Approximate values from a learned model (not simulated directly).

Formula, Space group, Method, Density [g/cm³]
Mg2CuPd, No. 11, ML-r2SCAN, 5.72